Machine-learning estimates for possibly hypothetical materials.

1. cubic PCr5S8 (F-43m): ML-DFT-r2SCAN ε2^inter(3 eV) 9.1
2. Zr2PtZn16 (R3m): ML-DFT-r2SCAN ε2^inter(3 eV) 21.5
3. Ti2AlSi3 (Amm2): ML-DFT-r2SCAN ε2^inter(3 eV) 18.7
4. tetragonal Ca9Tm2Mg7In4Rh (I-4m2): ML-DFT-r2SCAN ε2^inter(3 eV) 7.08
5. orthorhombic K2PuUFePdSe6 (Cmcm): ML-r2SCAN+rVV10 ε2^inter(3 eV) 4.86
6. monoclinic Pb7ZrSn8Te16 (C2/m): ML-r2SCAN+rVV10 ε2^inter(3 eV) 22.7
7. tetragonal SrRh2Pt2 (P4/nmm): ML-DFT-r2SCAN ε2^inter(3 eV) 11.1
8. tetragonal Ti5Mo4Pd (P4/mmm): ML-DFT-r2SCAN ε2^inter(3 eV) 19.1
9. Y2RhIrGa4 (Amm2): ML-DFT-r2SCAN ε2^inter(3 eV) 11.8
10. orthorhombic Ca3Ni3As2 (Pnma): ML-DFT-r2SCAN ε2^inter(3 eV) 7.54
11. orthorhombic Co3AlSi3 (Cmcm): ML-DFT-r2SCAN ε2^inter(3 eV) 9.8
12. tetragonal Hf7Zr7Ga16Rh17 (I4cm): ML-DFT-r2SCAN ε2^inter(3 eV) 16.7
13. cubic V8BN7 (Fm-3m): ML-DFT-r2SCAN ε2^inter(3 eV) 10.0
14. rhombohedral Ta12W (R-3m): ML-DFT-r2SCAN ε2^inter(3 eV) 19.0
15. Sn4MnFe3 (P4/mmm): ML-DFT-r2SCAN ε2^inter(3 eV) 14.9
16. tetragonal Hf4CrGeBi2 (P-4m2): ML-DFT-r2SCAN ε2^inter(3 eV) 16.5
17. orthorhombic IrNi2Zn (Pmmm): ML-DFT-r2SCAN ε2^inter(3 eV) 12.9
18. orthorhombic MgRhPt2 (Cmmm): ML-DFT-r2SCAN ε2^inter(3 eV) 10.5
19. tetragonal V2NbAl (P4/mmm): ML-DFT-r2SCAN ε2^inter(3 eV) 21.6
20. cubic Ti2Co6C (Fm-3m): ML-DFT-r2SCAN ε2^inter(3 eV) 28.5
21. hexagonal Ti6NiIn2 (P-62m): ML-DFT-r2SCAN ε2^inter(3 eV) 14.9
22. orthorhombic Zr4C2Se (Cmcm): ML-DFT-r2SCAN ε2^inter(3 eV) 10.5
23. cubic NiIrFAl (F-43m): ML-DFT-r2SCAN ε2^inter(3 eV) 8.8
24. tetragonal Sc2Au4ZnIn3 (P-4m2): ML-DFT-r2SCAN ε2^inter(3 eV) 14.1
25. orthorhombic Sc4CuSnPd10 (Pbam): ML-DFT-r2SCAN ε2^inter(3 eV) 18.0
26. rhombohedral Re4FeSi (R-3m): ML-DFT-r2SCAN ε2^inter(3 eV) 24.5
27. monoclinic Sn4BTeSe2 (P2/m): ML-r2SCAN+rVV10 ε2^inter(3 eV) 17.8
28. orthorhombic Mg2PtCuAl4 (Amm2): ML-DFT-r2SCAN ε2^inter(3 eV) 17.4
29. Mg9Ti3P16Pd16 (P4/mmm): ML-DFT-r2SCAN ε2^inter(3 eV) 12.3
30. orthorhombic Mg40Bi7SbRh32 (C222): ML-DFT-r2SCAN ε2^inter(3 eV) 9.8
31. tetragonal Pd2Cu9Ag (P4/mmm): ML-DFT-r2SCAN ε2^inter(3 eV) 8.2
32. tetragonal Sr3Pt (P4/mmm): ML-DFT-r2SCAN ε2^inter(3 eV) 3.41